Machine-learning estimates, not calculations

compound  symmetry  case  functional  result
cubic In₂O₃  -  complex formed by indium-site beryllium and indium-site potassium  ML-DFT-HSE06  binding energy (Be_In[0] + K_In[-] -> (Be_In–K_In)[-], positive if bound) 1.81 eV
α-quartz SiO₂  P3₂21, trigonal  complex formed by oxygen-site arsenic and an interstitial lithium atom  ML-DFT-HSE06  binding energy (As_O[-] + Liᵢ[-] -> (As_O–Liᵢ)[2-], positive if bound) 0.54 eV
ferroelectric orthorhombic HfO₂  -  complex formed by a vacant oxygen site and a hafnium interstitial  ML-estimated DFT-HSE06  binding energy (Va_O[2+] + Hfᵢ[4+] -> (Va_O–Hfᵢ)[6+], positive if bound) -1.01 eV
2H-WS₂  P6₃/mmc, hexagonal  complex formed by sulfur-site carbon and sulfur-site silicon  surrogate DFT-HSE06  binding energy (C_S[-] + Si_S[-] -> (C_S–Si_S)[2-], positive if bound) 0.43 eV
Si-I  -  complex formed by a substitutional fluorine dopant and an interstitial manganese atom  ML-predicted DFT-HSE06  binding energy (p-type limit, EF = Ev, positive if bound) 0.43 eV
wurtzite ZnO  -  complex formed by zinc-site germanium and a zinc interstitial  ML-estimated DFT-HSE06  binding energy (neutral pair from neutral constituents, positive if bound) 1.02 eV
4H-SiC  -  complex formed by silicon-site vanadium and an interstitial copper atom  estimated DFT-HSE06  binding energy (vanadium_Si[-] + Cuᵢ[0] -> (vanadium_Si–Cuᵢ)[-], positive if bound) 1.01 eV
alpha-Ge  -  complex formed by a substitutional nitrogen dopant and an interstitial chromium atom  estimated DFT-HSE06  binding energy (N_Ge[-] + Crᵢ[+] -> (N_Ge–Crᵢ)[0], positive if bound) 1.67 eV
fluorite CeO₂  -  complex formed by cerium-site titanium and a vacant cerium site  ML-predicted DFT-HSE06  binding energy (neutral pair from neutral constituents, positive if bound) 0.75 eV
zinc-blende InP  -  complex formed by phosphorus-site carbon and indium-site lithium  ML-estimated DFT-HSE06  binding energy (C_P[-] + Li_In[0] + h⁺ -> (C_P–Li_In)[0], positive if bound) 0.72 eV
zircon-type HfSiO₄  -  complex formed by oxygen-site fluorine and silicon-site gallium  ML-estimated DFT-HSE06  binding energy (F_O[-] + Ga_Si[-] -> (F_O–Ga_Si)[2-], positive if bound) 0.34 eV
monoclinic InGaZnO₄  P2/m, monoclinic  complex formed by gallium-site lanthanum and indium-site silicon, ordered alloy phase  estimated DFT-HSE06  binding energy (La_Ga[+] + Si_In[+] -> (La_Ga–Si_In)[2+], positive if bound) 0.35 eV